Surrogate-model predictions

* TmMg(110)/Nb3Ge(100) junction: ML-estimated r²SCAN+rVV10 work of interfacial separation 2.98 J/m^2
* Pm-3m LiTl(110) on Pm-3m FeNi3(111): ML-estimated r²SCAN+rVV10 work of interfacial separation 2.31 J/m^2
* YCu5(0001)/TiS2(0001) junction: ML-estimated r²SCAN+rVV10 (remark: this method failed a lab check: work of separation) work of interfacial separation 2.09 J/m^2
* HfMo2(110)/B6As(10-11) junction: ML-estimated r²SCAN+rVV10 (remark: this method failed a lab check: work of separation) work of interfacial separation 4.58 J/m^2
* Fm-3m Au(110) on Cmcm Zr3AlN(021): ML-estimated r²SCAN+rVV10 work of interfacial separation 3.68 J/m^2
* Ti(10-11)/Ag2SeO4(001) junction: ML-estimated r²SCAN+rVV10 (remark: this method failed a lab check: work of separation) work of interfacial separation 6.93 J/m^2
* Pd7Se2(001)/Ru4Si3(001) junction: ML-estimated r²SCAN+rVV10 work of interfacial separation 3.02 J/m^2
* TmMg(110)/LiTa3O8(110) junction: ML-estimated r²SCAN+rVV10 (remark: this method failed a lab check: work of separation) work of interfacial separation 2.63 J/m^2
* P63/mmc Co(0001) on Fm-3m Rb2Te(111): ML-estimated r²SCAN+rVV10 (remark: this method failed a lab check: work of separation) work of interfacial separation 0.37 J/m^2
* SrMnO3(111)/ZnO(10-10) junction: ML-estimated r²SCAN+rVV10 work of interfacial separation 1.57 J/m^2
* Ta2C(0001)/TaGe2(10-11) junction: ML-estimated r²SCAN+rVV10 work of interfacial separation 4.23 J/m^2
* monoclinic Ga2O3(100)/Sr3Sn2O7(100) junction: ML-estimated r²SCAN+rVV10 work of interfacial separation 0.87 J/m^2
* Fd-3m MgAl2O4(110) on Pnnm InS(100): ML-estimated r²SCAN+rVV10 work of interfacial separation 0.57 J/m^2
* Nb3Pt(111)/RuAl(100) junction: ML-estimated r²SCAN+rVV10 work of interfacial separation 5.87 J/m^2
* Hf2Si(101)/NiGe(011) junction: ML-estimated r²SCAN+rVV10 work of interfacial separation 3.08 J/m^2
* Cmcm ScSi(111) on F-43m BeSe(110): ML-estimated r²SCAN+rVV10 (remark: this method failed a lab check: work of separation) work of interfacial separation 0.9 J/m^2